Neural-network predictions (not first-principles results):

Calculations on Dy3YNi3 [R3m] with ML-r2SCAN (remark: 4f levels left out) yield a predicted band gap of 0.00 eV. With ML-r2SCAN, we obtain for Ho2Co2CuNi4Ge8 [P4/n, tetragonal] a shear modulus of 59 GPa.